Machine-learning estimates, not calculations

crystal; space group; case; method; result
alpha-quartz SiO2; P3221; As occupying one Si site next to Si at a site normally held by O; surrogate HSE06; binding energy, neutral complex from neutral partners 3.86 eV
4H-SiC; -; F_Si-O_C complex; surrogate HSE06; binding energy (positive if they attract) (F_Si(-1) + O_C(+1) → F_Si–O_C(0)) 4.22 eV